This document contains no calculations or measurements, only machine-learned estimates of what each named method would give. Some random noise has been added.

For the N–Cl complex (N_O–Cl_O) in θ-aluminum(III) oxide (No. 12), surrogate HSE06 gives the pairing energy for neutral defects (positive = bound) as about 4.49 eV.
For Se_O-Si_Ge in α-quartz germanium oxide (P3_121, #152), the pairing energy (neutral pair from neutral constituents, energy released on pairing) at the surrogate HSE06 level of theory is 0.3 eV.
For the pair binding energy (neutral pair from neutral constituents, positive means attraction) for Cu on Ti's site next to interstitial Au in tetragonal SrTiO3 (I4/mcm), the surrogate HSE06 value is 1.9 eV.
Here the binding energy (positive if they attract) (between neutral defects) for a Cr–Ru defect pair (Crᵢ–Ruᵢ) in 2H-tungsten(IV) selenide is given by surrogate HSE06 as 1.09 eV.
Density functional theory with surrogate HSE06 puts the E_bind for neutral defects (energy cost of separating the pair) for the N_O–S_i pair in theta-alumina at 1.6 eV.
Within surrogate HSE06, the association energy (positive if bound) for neutral defects for the complex formed by fluorine at the oxygen position and the niobium interstitial in cubic Y2O3 (#206) comes to -0.19 eV.
Modelling a complex of a Br substitutional and the W interstitial in cubic diamond (C) with surrogate HSE06, one finds that the E_bind (positive if bound) for neutral defects is 1.62 eV.
[surrogate HSE06] The complex binding energy (positive if bound) for neutral pair from neutral constituents for La on Cu's site next to interstitial O in Cu2O (Pn-3m) is 1.89 eV.
For the E_bind for neutral pair from neutral constituents (> 0 is attractive) of a defect pair of a Ca substitutional on Al and a Li substitutional on Al in alpha-aluminium oxide, surrogate HSE06 yields -1.2 eV.
Modelling the (In_Ca–Te_F) defect complex in calcium difluoride (Fm-3m) with surrogate HSE06, one finds that the pair binding energy (neutral pair from neutral constituents, > 0 is attractive) is 5.2 eV.
